Machine-learning estimates, not calculations

1. A-lanthanum oxide, interstitial O paired with C incorporated on the La sublattice: surrogate DFT-HSE06 association energy (C_La^{-3} + O_i^{-2} -> (C_La–O_i)^{-5}, positive means attraction) 0.11 eV